At the ML-DFT-r2SCAN level, RhPtGe4 (P-3m1) shows a solar absorptance of an opaque sample of 38 %.
At the ML-DFT-r2SCAN level, Ti2CuAl3 (R-3m) shows a solar absorptance of an opaque sample of 44 %.
At the ML-DFT-r2SCAN level, Nd3Hf8TeN10 (R-3m) shows a solar absorptance of an opaque sample of 34 %.
According to ML-DFT-r2SCAN, YPdNi4Al2 (P-6m2) has a solar absorptance of an opaque sample of 36 %.
At the ML-DFT-r2SCAN level, Ca2YZn2 (P4/mbm) shows a solar absorptance of an opaque sample of 34 %.
According to ML-DFT-r2SCAN, YPd3In2 (P63/mmc) has a solar absorptance of an opaque sample of 37 %.
At the ML-DFT-r2SCAN level, Y8AsP4S3 (R-3m) shows a solar absorptance of an opaque sample of 55 %.
According to ML-DFT-r2SCAN, ZrNi2 (P63/mmc) has a solar absorptance of an opaque sample of 35 %.
According to ML-DFT-r2SCAN, Ti6Ga2C (Fm-3m) has a solar absorptance of an opaque sample of 47 %.
According to ML-DFT-r2SCAN, Ba3LaAl8 (R3m) has a solar absorptance of an opaque sample of 36 %.
According to ML-DFT-r2SCAN, HfGa5Ag (P4/mmm) has a solar absorptance of an opaque sample of 28 %.
According to ML-DFT-r2SCAN, Ba3Ca12Mg (P4/mmm) has a solar absorptance of an opaque sample of 31 %.
According to ML-DFT-r2SCAN, La12Y4Ta3NbN20 (I4) has a solar absorptance of an opaque sample of 62 %.
According to ML-DFT-r2SCAN, LaPtCa2 (Cmcm) has a solar absorptance of an opaque sample of 42 %.
According to ML-DFT-r2SCAN, UHf3S6 (R-3) has a solar absorptance of an opaque sample of 64 %.
According to ML-DFT-r2SCAN, Cu3Au4Al2 (C2/m) has a solar absorptance of an opaque sample of 23 %.
According to ML-DFT-r2SCAN, Y3Pd2Si4 (C2/m) has a solar absorptance of an opaque sample of 47 %.
According to ML-DFT-r2SCAN, ordered RhGe0.75Si0.25 (Pm) has a solar absorptance of an opaque sample of 52 %.
At the ML-r2SCAN+rVV10 level, Y2ZrTe4 (Fm-3m) shows a solar absorptance of an opaque sample of 64 %.
According to ML-DFT-r2SCAN, Ac5In3O (I4/mcm) has a solar absorptance of an opaque sample of 44 %.
According to ML-DFT-r2SCAN, Sc3AlIn3IrAu (Pnma) has a solar absorptance of an opaque sample of 44 %.
At the ML-DFT-r2SCAN level, Y3Sn3PdZn2 (P-62m) shows a solar absorptance of an opaque sample of 47 %.
At the ML-DFT-r2SCAN level, Ca12AlP2S (P2/c) shows a solar absorptance of an opaque sample of 52 %.
According to ML-DFT-r2SCAN, In9Ga2Sn (P4/mmm) has a solar absorptance of an opaque sample of 10 %.
At the ML-DFT-r2SCAN level, BaMgIn (P4/nmm) shows a solar absorptance of an opaque sample of 47 %.
At the ML-DFT-r2SCAN level, K5Mn3H3N9 (P4mm) shows a solar absorptance of an opaque sample of 76 %.
According to ML-r2SCAN+rVV10, Bi3AsS2 (C2/c) has a solar absorptance of an opaque sample of 34 %.
At the ML-DFT-r2SCAN level, Mg8Al4GaPt (R-3m) shows a solar absorptance of an opaque sample of 25 %.
At the ML-DFT-r2SCAN level, ScMoGe3 (P63/mmc) shows a solar absorptance of an opaque sample of 47 %.
At the ML-DFT-r2SCAN level, Ta2NbPd3 (Pmma) shows a solar absorptance of an opaque sample of 35 %.
At the ML-DFT-r2SCAN level, Mn2Se3 (R-3) shows a solar absorptance of an opaque sample of 58 %.
At the ML-DFT-r2SCAN level, Mg6Cu5 (Immm) shows a solar absorptance of an opaque sample of 18 %.